formula  symmetry  case  theory  remark  result
ordered K$_{0.125}$Rb$_{0.875}$ZnBiSe$_{3}$  #13  (010) surface plane  ML-r2SCAN+rVV10  -  VBM depth below vacuum 4.9 eV
Ge$_{0.5}$Si$_{0.5}$–Mg$_{0.8125}$Cd$_{0.1875}$S heterointerface grown on GaAs(110)  -  -  ML-HSE06 + spin-orbit coupling  this method failed a lab check  band offset CBM(second layer) − CBM(first layer) 0.2 eV
cubic silver(111)/cubic scandium nitride (100), lattice match 2  -  -  ML-r2SCAN+rVV10 with HSE06 band edges  this method failed a lab check  electron barrier height 0.0 eV
amorphous Si72Y18Al10 oxynitride with 62% N  -  -  ML-r2SCAN+rVV10  a learned potential made the glass  elastic modulus 166 GPa
Zn2InAsSe2  P3m1  -  ML-r2SCAN+rVV10  without LO-TO splitting  maximum zone-center phonon frequency (no LO-TO splitting) 246 cm^-1
indium(101) contact to WSSe monolayer (Se side down)  -  -  ML-r2SCAN+rVV10 with HSE06 band edges  this method failed a lab check  electron barrier height 0.7 eV
La$_{3}$ZnGe$_{3}$  #44  (116) surface plane  ML-RPBE  -  oxygen adsorption energy calculated with the RPBE functional -2.0 eV
Nb (niobium)  #229  dilute Sr impurity  ML-DFT (r2SCAN)  -  impurity solution energy relative to its pure element 3.4 eV
rhombohedral GST124(0001)/cubic calcium pyrotantalate (100) heterostructure  -  -  ML-r2SCAN+rVV10 with HSE06 band edges  -  band offset VBM(film) − VBM(substrate) 1.4 eV
monolayer WSSe (S side down) on Sb(01-12)  -  -  ML-r2SCAN+rVV10 with HSE06 band edges  this method failed a lab check  electron barrier height 0.4 eV
MgCN2  I4/mcm  -  ML-DFT (r2SCAN)  -  G 40 GPa
NaLa$_{2}$Y  #166  -  ML-hybrid DFT (HSE06)  -  predicted E$_{gap}$ 0.0 eV
PdF2  I4/m  (111) surface  ML-DFT (r2SCAN)  -  surface energy γ 0.7 J/m^2
copper(111) contact to bismuth oxychloride monolayer  -  -  ML-r2SCAN+rVV10  -  unrelaxed work of separation W$_{sep}$ 0.4 J/m^2
Tm$_{3}$Al$_{6}$W$_{3}$C$_{8}$  #166  -  ML-DFT (r2SCAN)  -  bulk resistivity at room temperature 60 μΩ·cm
zinc selenide–Zn$_{0.1875}$Cd$_{0.8125}$Se$_{0.375}$Te$_{0.625}$ heterointerface grown on ZnTe(001)  -  -  ML-HSE06 + spin-orbit coupling  this method failed a lab check  band offset VBM(first layer) − VBM(second layer) -0.4 eV
SiBr$_{3}$F  #62  (210) surface plane  ML-r2SCAN+rVV10  -  VBM depth below vacuum 7.6 eV
Sr$_{2}$(O$_{2}$)F$_{2}$  #12  -  ML-hybrid DFT (HSE06)  -  predicted E$_{gap}$ 5.4 eV
Sm$_{2}$ScTa$_{2}$AlO$_{11}$  #2  temperature: 300  ML-DFT (r2SCAN)  -  isotope-pure κ$_{ph}$ at T = 300 K, averaged over directions (BTE, r2SCAN) 4 W/mK
Ca$_{3}$CoDyO$_{6}$  #167  T = 300 K  ML-r2SCAN+U  -  κ$_{lat}$ without phonon-isotope scattering 5 W/mK
La$_{2}$NICl$_{2}$  #12  tellurium replacing chlorine ($\mathrm{Te_{Cl}}$)  an ML model of the study of a defect (r2SCAN+rVV10, against HSE06's band edges)  further charges may be stable  defect formation energy at mid-gap under the most favorable growth conditions 1.1 eV
CrSiCl$_{3}$ in bilayer form  -  -  ML-r2SCAN+rVV10  this method failed a lab check  interfacial work of separation 0.19 J/m^2
bilayer MnSb2F12  -  -  ML-r2SCAN+rVV10  this method failed a lab check  interfacial work of separation 0.28 J/m^2
Ca$_{2}$B  #194  -  ML-r2SCAN, quasi-harmonic to first order  -  direction-averaged linear expansion coefficient α$_{L}$(300 K) computed with the r2SCAN functional 17 ×10⁻⁶ K⁻¹